# Output of a DFT surrogate for real and hypothetical materials (not calculations)

[ML-DFT-r2SCAN] Cu3 Fe1 Ir12 (P4/mmm): ρ = 19.2 g/cm3
[ML-r²SCAN+rVV10] Ca6 Ir1 N1 (C2/m): dip position in the reflection spectrum = 477 nm
[ML-r²SCAN+rVV10] V3GeSe17 (I41): average sound velocity = 1.67 km s⁻¹
[ML-DFT-r2SCAN] Hg1 O3 Po1 (P21), T/K = 300: median phonon group velocity (heat-carrying modes) = 1.43 km s⁻¹